compound, symmetry, functional, elastic stiffness C12 [GPa]
Fe9AlGe2, "P4/mmm, #123", ML-r²SCAN, 149
MgY4In, "Cmmm, #65", ML-r²SCAN, 35
AlGaGeS6, "P31c, #159", ML-r2SCAN+rVV10, 40
LiGeSeS, "P21/c, #14", ML-r2SCAN+rVV10, 17